# Output of a DFT surrogate for possibly hypothetical materials (not calculations)

ML-r2SCAN with HSE06 band edges predicts that the zirconium monogermanide/zinc oxide (000-1) metal-semiconductor junction (remark: this method failed a lab check) has a φ_Bn of 0.17 eV. ML-DFT (r2SCAN) predicts that the (02-21) surface of TaV3Se8 in R-3m has an E_vac − E_F of 5.43 eV. ML-hybrid DFT (HSE06) gives the (01-12) surface plane of trigonal sulphur (S) in P3121 (from the bulk band edges) a VBM depth below vacuum of 6.17 eV. ML-r2SCAN+rVV10 predicts that a film of cesium hexachloroplatinate (111) on silicon(111) (remark: this method failed a lab check) has a work of separation per unit area of 0.94 J/m2.